Estimated by a model fitted to DFT

| Crystal | Space group | Case | Theory | Result |
|---|---|---|---|---|
| monoclinic O2Zr | P2_1/c, monoclinic | complex formed by copper in an interstitial position and chlorine at the oxygen position (Cu_{i}–Cl_{O}) | ML-predicted HSE06 hybrid DFT | association energy for Fermi level at the host's own trapped hole's level (positive if bound) -0.89 eV |
| monoclinic HfO2 | P2_1/c, monoclinic | complex formed by sulfur at the oxygen position and phosphorus at the hafnium position (S_{O}–P_{Hf}) | ML-HSE06 hybrid DFT | association energy for (P_{Hf}–S_{O})′ formed from P_{Hf}′ + S_{O}^{×} (positive if bound) 1.41 eV |
| diamond cubic Si | Fd-3m | interstitial Be next to interstitial F | surrogate HSE06 hybrid DFT | association energy for (Be_{i}–F_{i})′ formed from Be_{i}^{×} + F_{i}′ (positive if bound) 0.75 eV |
| wurtzite GaN | P6_3mc, hexagonal | complex formed by iron in an interstitial position and tantalum at the gallium position (Fe_{i}–Ta_{Ga}) | ML-estimated HSE06 hybrid DFT | association energy for Fermi energy at the conduction band edge (positive if bound) 0.65 eV |
| β-Ga2O3 | C2/m, monoclinic | complex formed by sodium at the gallium position and germanium at the gallium position (Na_{Ga}–Ge_{Ga}) | estimated HSE06 hybrid DFT | association energy for Fermi level at the host's own trapped hole's level (positive if bound) -0.08 eV |
| 4H-CSi | P6_3mc, hexagonal | complex formed by fluorine at the carbon position and chlorine at the silicon position (F_{C}–Cl_{Si}) | ML-estimated HSE06 hybrid DFT | association energy for neutral defects (positive if bound) 3.84 eV |
| α-quartz O2Si | P3_221, trigonal | complex formed by lithium in an interstitial position and zinc at the silicon position (Li_{i}–Zn_{Si}) | ML-estimated HSE06 hybrid DFT | association energy for neutral defects (positive if bound) 7.41 eV |
| α-Al2O3 | - | complex formed by silicon at the aluminum position and selenium at the oxygen position (Si_{Al}–Se_{O}) | surrogate HSE06 hybrid DFT | association energy for Fermi energy at mid-gap (positive if bound) 0.3 eV |
| diamond-cubic Ge | Fd-3m, cubic | complex formed by a single vacancy and a substitutional zinc dopant (Va_{Ge}–Zn_{Ge}) | ML-predicted HSE06 hybrid DFT | association energy for (Zn_{Ge}–Va_{Ge})^{×} formed from Zn_{Ge}′′ + Va_{Ge}^{×} + 2 h⁺ (positive if bound) 1.34 eV |
| GaInO4Zn | P2/m, monoclinic | complex formed by hydrogen in an interstitial position and tin at the zinc position (H_{i}–Sn_{Zn}), an ordered alloy | ML-HSE06 hybrid DFT | association energy for (Sn_{Zn}–H_{i})^{•••} formed from Sn_{Zn}^{••} + H_{i}^{•} (positive if bound) -0.69 eV |
| cubic diamond (C) | - | complex formed by potassium in an interstitial position and a substitutional nitrogen dopant (K_{i}–N_{C}) | estimated HSE06 hybrid DFT | association energy for (N_{C}–K_{i})^{•} formed from N_{C}^{×} + K_{i}^{•} (positive if bound) 0.83 eV |
| cubic O3Sc2 | - | complex formed by nickel in an interstitial position and tungsten at the scandium position (Ni_{i}–W_{Sc}) | ML-predicted HSE06 hybrid DFT | association energy for (W_{Sc}–Ni_{i})^{•} formed from W_{Sc}^{•} + Ni_{i}^{×} (positive if bound) 0.66 eV |
| w-AlN | - | complex formed by germanium at the aluminum position and chlorine at the nitrogen position (Ge_{Al}–Cl_{N}) | ML-estimated HSE06 hybrid DFT | association energy for (Cl_{N}–Ge_{Al})′ formed from Cl_{N}^{×} + Ge_{Al}′ (positive if bound) 1.62 eV |
| rutile O2Sn | P4_2/mnm, tetragonal | complex formed by iron in an interstitial position and gallium at the tin position (Fe_{i}–Ga_{Sn}) | ML-HSE06 hybrid DFT | association energy for (Ga_{Sn}–Fe_{i})^{•} formed from Ga_{Sn}′ + Fe_{i}^{••} (positive if bound) 1.5 eV |
| HfZrO4 | Pc | Ca on Zr's site next to Fe on Hf's site, an ordered alloy | ML-HSE06 hybrid DFT | association energy for Fermi level at the host's own trapped hole's level (positive if bound) 0.56 eV |
| zinc-blende Si0.5Ge0.5 | F-43m, cubic | complex formed by sodium in an interstitial position and hydrogen in an interstitial position (Na_{i}–H_{i}), an ordered alloy | surrogate HSE06 hybrid DFT | association energy for Fermi energy at the conduction band edge (positive if bound) 0.72 eV |